{"formula": "Ga₃Hg", "sg": "Pm3̄m", "xc": "ML-r2SCAN meta-GGA", "interband ε2 (2 eV)": 20}